Estimates, from a fitted model

compound | ML-estimated Debye temperature [kelvin]
Ca0.2Yb0.8Pb3: 134
YbHg2P2: 192
Zr5IrIn3: 273
I4/mmm YSn7Pt2: 216
R-3 Zn6Re2ON6: 358
Rb3NdBiAu: 121
Rb3Nb1.8V0.2S11: 196
CaPtGe3: 263
SrCu2P1.7Sb0.3: 278
Cr0.88Al0.12: 572
AgZnVO4: 314
SiB2Pt2C: 359
CaCu2Sb2: 234
PtMg: 297
Rh5As0.61Ga2.39: 316
Ru2B: 481